Estimates, from a fitted model

The ML-estimated longitudinal wave velocity of Cu2.97Ag0.03SbSe4 is of order 4.1 km/s.